Estimates, from a fitted model

compound | ML-estimated elastic stiffness constant C12 [GPa]
DyAgSe2, 40
Na2S3 [I213], 13
Al0.768Au0.032Co6.32W0.88, 170
Al0.8Co5.688Fe0.632Nb0.88, 150
Mg2Si0.08Ge0.92, 22
MnAl1.96Ga0.04O4, 160
Co0.1W0.9, 200
Ta0.3W0.7 [Im-3m, cubic], 190
K5Cd3FeF14, 35
K0.9Na0.1, 3.3
Sb5Te2Mo3, 71
PrPd2CN2, 110
Be12CrRh2, 67
Pd0.21Co0.79, 150
BaRh, 30
nitrogen trichloride [R-3, rhombohedral], 3.9
PdSi2, 120
Pd0.98Ni0.02, 170
Ca2Mg2As2O, 36
Ga3TiNi2, 90
Cu0.97Au0.03, 120
Sm2Mn17, 40
Nb0.6Zr0.4, 100
Ca4Si6GeN12, 110